Rough figures, taken from calculations and perturbed at random.

For Cl_i at the InAs/GaSb(001) heterointerface (1.33×10¹⁴ cm⁻²), the relative energy of the interface interstitial (main interface site as zero) expected from approximate HSE is about 0.0 eV.
Within approximate r²SCAN, the metastable charge-state transition level (0/1+) referenced to the VBM for the F-F pair (F_O–F_O) in zircon (ZrSiO4) (remark: F_O–F_O(0) has rearranged away from the named sites; the host may rearrange around F_O–F_O(0)) comes to about 3.58 eV.
Within the approximate r2SCAN (VASP, relaxed) approximation, the change in n-type Schottky barrier height for a-Co0.50Si0.50/Si (contact sample 4, dopant: Sb_Si, plane 2, site 1, NN: 4 Si) takes the value about -0.33 eV.
Density functional theory with approximate r²SCAN puts the metastable acceptor ionization energy (1-/0) for a vacancy of O next to interstitial H in cubic Y2O3 (Ia-3) (remark: the atom fills the vacancy) at 4.02 eV.
The predicted band offset CBM(Al0.5Ga0.5As) − CBM(GaAs) for the interface of Al0.5Ga0.5As on GaAs(001), using approximate HSE, is 0.17 eV.
At the approximate dielectric-dependent hybrid with spin–orbit coupling level, the band offset VBM(β-Al0.75Ga1.25O3) − VBM(β-AlIn0.25Ga0.75O3) for β-Al0.75Ga1.25O3/β-AlIn0.25Ga0.75O3 on β-Ga2O3(−201) (remark: this method failed a lab check: barrier for holes) is -0.21 eV.
Using approximate r²SCAN, we find that the work of adhesion Wad for rigid separation for crystalline HfNbC2 on an a-Al2O3 substrate, with 4.5 O/nm² at the interface (remark: a learned potential made the glass) is about 2.15 J/m^2.
The approximate r²SCAN value of the energy at the Si site in the sixth atomic layer of Si0.75Ge0.25 relative to the main interface site for the Si/Si0.75Ge0.25(001) heterostructure with Pb replacing an interfacial Ge or Si atom (1.66×10¹⁴ cm⁻²) (remark: the alloy is an ordered stand-in) is about 0.0 eV.
